Surrogate-model predictions

formula, space group, system, method, remark, result
SiC, F-43m, "Mg_{i} diffusion, 3C, doubly positive", ML-r2SCAN, -, migration barrier 2.42 eV
β-Ga2O3, C2/m, Na on Ga's site next to a vacancy of O, estimated HSE06, shallow levels aren't counted, (2-/0) defect level above the top of the valence band 3.62 eV
Al2O3, C2/m, "vacancy-assisted diffusion of substitutional C on O sites, θ-phase, doubly positive", ML-predicted r2SCAN, -, migration barrier 2.65 eV
HfSiO4, I41/amd, Ag on Hf's site next to N on O's site, estimated HSE06, shallow levels aren't counted, (4-/3-) defect level above the top of the valence band 4.2 eV
TiN, -, vacancy-assisted diffusion of substitutional vanadium on N sites, estimated r2SCAN, -, migration barrier 3.53 eV
ferroelectric orthorhombic HfO2, -, pair made of W substituting for Hf and Si substituting for Hf, ML-estimated HSE06, shallow levels aren't counted, (+/2+) defect level above the top of the valence band 3.29 eV
SiO2, P3221, "Cd migration by the interstitial mechanism, α-quartz, charge 0", ML-r2SCAN, -, migration barrier 0.17 eV
rutile TiO2, P42/mnm, Sn on Ti's site next to Y on Ti's site, ML-HSE06, -, binding energy for Sn_{Ti}^{0} + Y_{Ti}^{-} → (Sn_{Ti}–Y_{Ti})^{-} (positive means attraction) -0.11 eV
hexagonal La2O3, P-3m1, pair made of Hf substituting for La and Hf substituting for La, surrogate HSE06, -, binding energy for Fermi level in the middle of the gap (positive means attraction) 0.28 eV
InGaZnO4, P2/m, "pair made of Zr substituting for In and W substituting for Ga, chemically ordered alloy", ML-predicted HSE06, -, binding energy for W_{Ga}^{3+} + Zr_{In}^{+} → (W_{Ga}–Zr_{In})^{4+} (positive means attraction) -0.62 eV
InP, -, "Ru_{i} diffusion, doubly positive", estimated HSE06, -, migration barrier 1.48 eV
zinc-blende SiGe, -, "pair made of K at an interstitial site and a Ge self-interstitial, chemically ordered alloy", ML-estimated HSE06, shallow levels aren't counted, (+/3+) defect level above the top of the valence band 0.1 eV
Ge, -, pair made of K at an interstitial site and a substitutional F dopant, estimated HSE06, -, binding energy for Fermi level in the middle of the gap (positive means attraction) 1.04 eV
sinoite (Si2N2O), -, pair made of antisite O on the Si sublattice and F substituting for O, ML-HSE06, shallow levels aren't counted, (0/+) defect level above the top of the valence band 2.63 eV
β-Si3N4, P6_3/m, pair made of H at an interstitial site and S substituting for N, estimated HSE06, shallow levels aren't counted, (0/2+) defect level above the top of the valence band 2.28 eV
Ir, -, He_{i} diffusion, surrogate r2SCAN, -, migration barrier 0.44 eV
GaN, -, pair made of Mo substituting for Ga and Cd substituting for Ga, ML-HSE06, -, binding energy for neutral pair from neutral constituents (positive means attraction) 2.66 eV
cubic diamond (C), -, pair made of Cl at an interstitial site and a substitutional Ga dopant, estimated HSE06, -, binding energy for Ga_{C}^{-} + Cl_{i}^{0} → (Ga_{C}–Cl_{i})^{-} (positive means attraction) 0.75 eV
cubic Sc2O3, -, pair made of H at an interstitial site and C substituting for O, surrogate HSE06, shallow levels aren't counted, (-/+) defect level above the top of the valence band 2.97 eV
monoclinic ZrO2, P21/c, C on O's site next to Te on O's site, estimated HSE06, -, binding energy for C_{O}^{2+} + Te_{O}^{0} → (C_{O}–Te_{O})^{2+} (positive means attraction) 1.74 eV
AlN, -, pair made of H at an interstitial site and Sn substituting for Al, estimated HSE06, -, binding energy for Sn_{Al}^{+} + H_{i}^{-} → (Sn_{Al}–H_{i})^{0} (positive means attraction) 1.08 eV
TaN, P-6m2, "I migration by the vacancy mechanism, WC-type, on Ta's site, paired with a vacancy of Ta", estimated r2SCAN, -, migration barrier 3.77 eV
ZrSiO4, I4_1/amd, pair made of K substituting for Si and Br substituting for O, surrogate HSE06, -, binding energy for Br_{O}^{+} + K_{Si}^{-} → (Br_{O}–K_{Si})^{0} (positive means attraction) 2.06 eV
wurtzite ZnO, P63mc, Fe on Zn's site next to N on O's site, estimated HSE06, -, binding energy for Fe_{Zn}^{+} + N_{O}^{-} → (Fe_{Zn}–N_{O})^{0} (positive means attraction) 1.13 eV
diamond cubic Si, Fd-3m, N on Si's site next to interstitial Fe, ML-HSE06, shallow levels aren't counted, (-/0) defect level above the top of the valence band 1.1 eV
GaAs, -, pair made of Co at an interstitial site and Br substituting for As, ML-predicted HSE06, -, binding energy for Br_{As}^{0} + Co_{i}^{+} → (Br_{As}–Co_{i})^{+} (positive means attraction) 0.25 eV
HfZrO4, Pc, "pair made of Co at an interstitial site and Mg substituting for Zr, chemically ordered alloy", ML-predicted HSE06, shallow levels aren't counted, (-/0) defect level above the top of the valence band 3.32 eV
wurtzite BeO, P63mc, Mg on Be's site next to interstitial Ni, ML-estimated HSE06, -, binding energy for Mg_{Be}^{0} + Ni_{i}^{2+} → (Mg_{Be}–Ni_{i})^{2+} (positive means attraction) 0.17 eV
rutile GeO2, P4_2/mnm, pair made of C substituting for O and Ag substituting for Ge, ML-estimated HSE06, -, binding energy for Ag_{Ge}^{2-} + C_{O}^{4+} → (Ag_{Ge}–C_{O})^{2+} (positive means attraction) 5.39 eV
2H-WSe2, P63/mmc, Ag on W's site next to Zn on W's site, ML-predicted HSE06, -, binding energy for Ag_{W}^{0} + Zn_{W}^{0} → (Ag_{W}–Zn_{W})^{0} (positive means attraction) 1 eV
bixbyite Y2O3, -, pair made of Si substituting for Y and Ga substituting for O, surrogate HSE06, -, binding energy for neutral pair from neutral constituents (positive means attraction) 3.68 eV